Machine-learning estimates, not calculations

crystal	theory	remark	work of separation [J/m²]
Pm-3m AuZn(110) on I4/mcm Zr2Si(101)	ML-predicted r2SCAN+rVV10	-	3.1
film of Fddd TiGe2(010) on P6/mmm LaGa2(0001)	ML-predicted r2SCAN+rVV10	-	2.3
film of Pm-3m TiRu(110) on Fd-3m Bi2Ru2O7(100)	ML-predicted r2SCAN+rVV10	-	3.7
film of Pm-3n V3Sb(110) on I4/mcm Mo5Ge3(110)	ML-predicted r2SCAN+rVV10	-	5.3
film of Fm-3m Ir(100) on Fd-3m Si(110)	ML-predicted r2SCAN+rVV10	this method failed a lab check: work of separation	5.9
film of P6_3/mmc RhTe(10-10) on Fm-3m GeTe(100)	ML-predicted r2SCAN+rVV10	this method failed a lab check: work of separation	0.4
film of Fm-3m LiCl(100) on F-43m TaRuSb(110)	ML-predicted r2SCAN+rVV10	-	0.6
film of P-3m1 Ta2C(01-11) on Fm-3m ThP(100)	ML-predicted r2SCAN+rVV10	-	2.2
Pm-3m NbRh3(110) on P6/mmm HfB2(0001)	ML-predicted r2SCAN+rVV10	-	6.1
film of Im-3m Na(100) on Fm-3m TbAs(100)	ML-predicted r2SCAN+rVV10	-	0.9
film of F-43m GaSb(100) on F-43m TiNiSn(110)	ML-predicted r2SCAN+rVV10	-	2.1
Co(0001) in contact with anti-CdI2-type Ta2C(0001)	ML-predicted r2SCAN+rVV10	this method has passed no lab check, and failed one on pairs that react	5.6
film of P6/mmm YCu5(10-10) on P4/nmm SmSF(001)	ML-predicted r2SCAN+rVV10	this method failed a lab check: work of separation	1.8
film of P2_1/c MoO2(010) on Pm-3m NdHg(110)	ML-predicted r2SCAN+rVV10	-	2.3
R-3m LiPb(10-11) on Pbca ZnAs(001)	ML-predicted r2SCAN+rVV10	this method failed a lab check: work of separation	1
film of Fm-3m YSe(100) on Pnnm PtGe2(110)	ML-predicted r2SCAN+rVV10	-	1.6
P63/mmc Lu(0001) on P-31m InSiTe3(0001)	ML-predicted r2SCAN+rVV10	this method failed a lab check: work of separation	1.8
film of P6_3/mmc InSe(0001) on P4_2/mnm RuIn3(001)	ML-predicted r2SCAN+rVV10	-	0.4
film of Fdd2 Y3Ge5(010) on I4/m Ti5Te4(110)	ML-predicted r2SCAN+rVV10	-	0.9
P63mc MoN(10-10) on Fm-3m PaAs(100)	ML-predicted r2SCAN+rVV10	-	2.9
I41md TaP(001) on I4/mmm Y2BiO2(001)	ML-predicted r2SCAN+rVV10	-	2.7
Pm-3m YAg(110) on I-42d CdSnAs2(110)	ML-predicted r2SCAN+rVV10	this method failed a lab check: work of separation	2
film of Pm-3m TiRu(111) on Fm-3m TaC(100)	ML-predicted r2SCAN+rVV10	-	3.4
film of I4/mcm Hf2Ge(112) on Fm-3m PbF2(111)	ML-predicted r2SCAN+rVV10	this method failed a lab check: work of separation	1.9